the interface of PbHf0.75Sn0.25O3 with Ba0.5Pb0.5SnO3, coherently strained to (001)-oriented K0.5Ag0.5Ta0.25Sb0.75O3 was studied in an ML model of a dielectric-dependent hybrid with spin–orbit coupling (remark: this method failed a lab check), where its hole barrier from the first layer into the second equals 0.68 eV. Within ML-r²SCAN+rVV10, amorphous Si12As18Se45Te25 (remark: a learned potential made the glass) is found to have a Young's modulus of 14.7 GPa. Within ML-HSE06, Pb on Bi's site in BiInTe3 (R3m) (remark: further charges may be stable) is found to have a transition level above valence band (0/-1) of 0.00 eV. Cs7TePd12S16 (Cm) was studied in ML-r2SCAN, where its predicted band gap equals 0.13 eV.